Surrogate-model predictions

With ML-r2SCAN+rVV10, we obtain for a Ta(100)/PtSn(10-10) stack a work of separation of 3.4 J/m².
With ML-r2SCAN+rVV10, we obtain for a TiAl(101)/Cu3Al(021) stack a work of separation of 3.3 J/m².
With ML-r2SCAN+rVV10, we obtain for the Bi(0001)–TaB(101) interface (remark: this method has passed no lab check, and failed one on pairs that react) a work of separation of 1.5 J/m².
With ML-r2SCAN+rVV10, we obtain for a Ta(100)/ScPt3(100) stack a work of separation of 5.2 J/m².
With ML-r2SCAN+rVV10, we obtain for C2/m Nb6C5(110) on P-3m1 Mg3Sb2(10-11) (remark: this method failed a lab check: work of separation) a work of separation of 1.7 J/m².
Calculations on a Ti3O(10-10)/β-Co(110) stack with ML-r2SCAN+rVV10 yield a work of separation of 4.9 J/m².
Calculations on a FeNi3(100)/Ti3B4(001) stack with ML-r2SCAN+rVV10 yield a work of separation of 4.3 J/m².
Calculations on a ZrSi2(010)/Co2MnGe(100) stack with ML-r2SCAN+rVV10 yield a work of separation of 4.6 J/m².
Calculations on Fm-3m SnTe(111) on F-43m BP(110) with ML-r2SCAN+rVV10 yield a work of separation of 0.9 J/m².
Calculations on a Ta2N(0001)/PtF4(010) stack with ML-r2SCAN+rVV10 (remark: this method failed a lab check: work of separation) yield a work of separation of 6.6 J/m².
With ML-r2SCAN+rVV10, we obtain for a Pt2Si(100)/Ag(110) stack a work of separation of 2.5 J/m².
With ML-r2SCAN+rVV10, we obtain for the Sr(111)–TiSi(001) interface (remark: this method has passed no lab check, and failed one on pairs that react) a work of separation of 1.5 J/m².
With ML-r2SCAN+rVV10, we obtain for the Sr(001)–BaF2(110) interface (remark: this method failed a lab check: a work of adhesion's change between two substrates) a work of separation of 0.7 J/m².
With ML-r2SCAN+rVV10, we obtain for a TiAl(110)/SrGa4(101) stack a work of separation of 2.3 J/m².
Calculations on a CoGe(110)/Ac2O3(0001) stack with ML-r2SCAN+rVV10 (remark: this method failed a lab check: work of separation) yield a work of separation of 1.3 J/m².
With ML-r2SCAN+rVV10, we obtain for a ScPt3(110)/cubic TaN(100) stack a work of separation of 3.5 J/m².
Calculations on a LaPd3(100)/TiSi2(010) [Fddd] stack with ML-r2SCAN+rVV10 yield a work of separation of 3.5 J/m².
Calculations on a ScRh3(110)/Sb2Se3(101) stack with ML-r2SCAN+rVV10 (remark: this method failed a lab check: work of separation) yield a work of separation of 2.6 J/m².
With ML-r2SCAN+rVV10, we obtain for an YB4(100)/HfTe2(0001) stack a work of separation of 1 J/m².
Calculations on C2/m GaTe(20-1) on R-3m RbTmS2(10-14) with ML-r2SCAN+rVV10 yield a work of separation of 0.2 J/m².
With ML-r2SCAN+rVV10, we obtain for C2/m Ni3Sn4(20-1) on I4/mmm In(101) a work of separation of 1.7 J/m².
Calculations on a V3Sb(100)/Ti5Te4(100) stack with ML-r2SCAN+rVV10 yield a work of separation of 1.5 J/m².
Calculations on a Pd7Se4(010)/Ba2ZrS4(110) stack with ML-r2SCAN+rVV10 (remark: this method failed a lab check: work of separation) yield a work of separation of 1.2 J/m².
With ML-r2SCAN+rVV10, we obtain for a Mo2GaC(10-10)/NdSb(100) stack a work of separation of 1.3 J/m².